Rough figures, taken from calculations and perturbed at random

approximate HSE06 predicts that carbon at a nitrogen site next to substitutional calcium on the aluminum sublattice in wurtzite AlN (space group P63mc) has a binding energy (positive if they attract) (C_N(-1) + Ca_Al(-1) → C_N–Ca_Al(-2)) of -0.91 eV.